Approximate values: calculated results with some random noise added.

Estimated metastable transition level above valence band (+2/+1) for N on O's site next to Y on Zr's site in ZrSiO4 (I41/amd) (remark: the host may rearrange around N_O–Y_Zr(+1)) (approximate DFT-r2SCAN): 0.22 eV.
Estimated shift of the band offsets (Si0.5Ge0.5 less Ge) for interfacial O_i in Si0.5Ge0.5/Ge(001) (0.78×10¹⁴ atoms/cm²) (remark: the alloy is an ordered stand-in) (approximate DFT-r2SCAN): about 0.01 eV.
When a defect pair of nitrogen at the oxygen position and nitrogen at the oxygen position in rutile SnO2 (P42/mnm) is treated with approximate DFT-r2SCAN, the metastable transition level above valence band (+2/+1) is 1.23 eV.
Note on a defect pair of a substitutional zinc dopant and a substitutional phosphorus dopant in diamond cubic Si: binding energy (positive if they attract) (Fermi level at the conduction band's bottom) with approximate DFT-HSE06 is 1.47 eV.
The value we adopt for the approximate r2SCAN+rVV10 with HSE06 band edges valence offset (film less substrate) of P63mc ZnO(11-20) on P-4m2 AlInP2(112) [zincblende (110)] is about -1.31 eV.
The approximate r2SCAN+rVV10 with HSE06 band edges number for the electron barrier from the lower sheet into the upper of the GaS/ZrNI vdW heterojunction is about 0.4 eV.
Within approximate DFT-HSE06, the binding energy (positive if they attract) (between neutral defects) for a defect pair of a lanthanum vacancy defect and strontium at the lanthanum position in rhombohedral LaAlO3 (R-3c) (remark: Sr_La–v_La(0) has rearranged away from the named sites; the host may rearrange around Sr_La–v_La(0)) comes to 1.0 eV.
If approximate r2SCAN+rVV10 with HSE06 band edges is used for a HfZrO4(001) [P-1] [baddeleyite (001)]/MgTe2(100) [Pa-3] stack, the resulting conduction offset (film less substrate) is about -0.35 eV.
According to approximate DFT-r2SCAN, the transition level above valence band (+4/+3) for a defect pair of a hydrogen interstitial and nitrogen at the oxygen position in cubic Y2O3 (Ia-3) equals about 0.62 eV.
Estimated activation energy of diffusion for Ag migration by the vacancy mechanism in Ti (P63/mmc, hcp, on Ti's site, paired with a vacancy of Ti) (approximate DFT-r2SCAN): about 3.71 eV.
Density functional theory with approximate DFT-HSE06 puts the transition level below conduction band (+3/+2) for a defect pair of tungsten at the indium position and fluorine at the oxygen position in InGaZnO4 (P2/m, alloy in an ordered configuration) at about 0.7 eV.
We report the approximate DFT-HSE06 transition level above valence band (+1/0) for Te on Si's site next to a vacancy of Si in diamond cubic Si (Fd-3m) as 0.06 eV.
The approximate r2SCAN with HSE06 band edges electron barrier for TiN on In2AsP(110) (remark: this method failed a lab check: a barrier's change between two contacts on one III–V crystal; this method failed a lab check: a barrier's change between two nitrides or other such compounds on Si or Ge) is about -0.3 eV.
As for a FePb electrode on amorphous Al2O3 (remark: a learned potential made the glass; doubtful), the hole barrier with approximate r2SCAN with HSE06 band edges comes out at 4.8 eV.
We consider a substitutional Cd impurity (Ga or In site) at the In0.25Ga0.75N/GaN(0001) interface (2.85×10¹⁴ atoms/cm²) (remark: a nearly equal site gives another shift), for which the approximate DFT-HSE06 segregation energy (from the interior of In0.25Ga0.75N) is about 0.05 eV.
The approximate DFT-HSE06 migration barrier (within the (0 0 1) plane) for Fe migration by the interstitial mechanism in YOF (R-3m, rhombohedral, charge +1, unpaired electrons: 3) is about 3.29 eV.
We consider a Ge(100) [Fd-3m]/ZrO2(001) [P42/nmc] stack, for which the approximate r2SCAN+rVV10 with HSE06 band edges conduction offset (film less substrate) is -1.07 eV.
